Values estimated by a neural network for materials that may not exist

Fe₄CoPt₂Rh (Cm, monoclinic); ML-r2SCAN; bulk modulus: 201 GPa
Rb₄AlGa₃O₈ (C2/m, monoclinic), rubidium–gallium anti-site defect pair, charge: 0; ML-r2SCAN; energy to exchange two nearby atoms: 3.92 eV
SrPtF₆ (R3̄, rhombohedral), at 300 K; ML-r2SCAN; isotopically pure lattice thermal conductivity: 1.08 W/(m K)
BaMg₂Sn₂(1 0 1) (I4/mmm, tetragonal); ML-BEEF-vdW, on RPBE's structures; adsorption energy of OH by BEEF-vdW: -1.53 eV